BeGa2SnAs4 (No. 121), V_As^× center, As-rich growth conditions
functional: ML-r2SCAN+rVV10
energy of formation: 2.7 eV

Mg16Sn8Ge8P31N (No. 1)
functional: ML-r²SCAN
bulk modulus B: 66 GPa

CaCu3Mn2Pt2O12 (No. 12)
functional: ML-r²SCAN
formation energy: -1.3 eV atom⁻¹

MgCd3I8 (No. 186), Na_Cd center
functional: an ML model of the study of a defect (r2SCAN+rVV10, against HSE06's band edges, with one trapped carrier's self-interaction removed)
remark: further charges may be stable
E_f(defect) at EF = (EV + EC)/2 for the most favorable chemical potentials: 0.3 eV

cubic Cs2PtCl6(110)/orthorhombic SrCO3(101)
functional: ML-r2SCAN+rVV10 with HSE06 band edges
band offset VBM(Cs2PtCl6) − VBM(SrCO3): -0.9 eV

La0.41Zr0.35Hf0.24O1.49N0.203 glass
functional: ML-r²SCAN
remark: a learned potential made the glass
static relative permittivity εr: 24

a-SiO2/crystalline CuMoN2 interface
functional: ML-r²SCAN
remark: a learned potential made the glass
unrelaxed Wad: 0.7 J/m^2

86SiO2-14TiO2 glass (mol%)
functional: ML-r2SCAN with HSE06's shift
remark: a learned potential made the glass; this method failed a lab check
predicted optical band gap Eg from the Tauc plot: 5.1 eV

NdRe2(10-10) (No. 194)
functional: ML-r2SCAN+rVV10
work function φ: 2.9 eV

SrMo2O6 (No. 12)
functional: ML-r2SCAN+U
bulk modulus B: 90 GPa

trigonal BaMg2Bi2(0001) on top of tetragonal In(101)
functional: ML-r2SCAN+rVV10
remark: this method failed a lab check
work of interfacial separation: 0.9 J/m^2

LuBe3Zr3F21 (No. 90)
functional: ML-PBE0
remark: without LO-TO splitting
maximum zone-center phonon frequency (no LO-TO splitting): 888 1/cm

NbOs2Ir2(0001) (No. 166)
functional: ML-RPBE
RPBE ΔE_ads(*O): 1.0 eV

Ag2Al2TeSe3 (No. 5)
functional: ML-r²SCAN
remark: without LO-TO splitting
maximum zone-center phonon frequency (no LO-TO splitting): 360 1/cm

Ca3HfZr2TeO12 (No. 6), at a temperature of 300 K
functional: ML-r²SCAN
lattice thermal conductivity κl in the absence of isotopic disorder: 3.2 W/(m·K)

CdAl3SbOF12 (No. 160)
functional: ML-HSE
predicted band-gap energy: 5.6 eV

Mo(110)/orthorhombic perovskite-structured LaGaO3(100) interface
functional: ML-r2SCAN+rVV10 with HSE06 band edges
Schottky barrier Φn: 1.5 eV

C10H7Br5O2 (No. 9)
functional: ML-r2SCAN+rVV10
formation energy: -0.1 eV atom⁻¹

Li3Zn4In2AlS10 (No. 1), P_S center
functional: an ML model of the study of a defect (r2SCAN+rVV10, against HSE06's band edges, with one trapped carrier's self-interaction removed)
remark: further charges may be stable
E_f(defect) at EF = (EV + EC)/2 for the most favorable chemical potentials: 1.3 eV

Ge27In14Se59 glass
functional: ML-r²SCAN
remark: a learned potential made the glass
static relative permittivity εr: 15

Cs3RbHfO4 (No. 2)
functional: ML-r²SCAN
predicted band-gap energy: 3.4 eV

Mo35B43Co22 glass
functional: ML-r²SCAN
remark: a learned potential made the glass; the modulus is about 15% above a fully relaxed glass's
elastic modulus: 258 GPa

Ca5Pd6P6 (No. 51)
functional: ML-r²SCAN
modulus of rigidity: 46 GPa

amorphous Ga91Si5Te4 oxide
functional: ML-r2SCAN+rVV10
remark: a learned potential made the glass
formation energy per atom: -2.0 eV atom⁻¹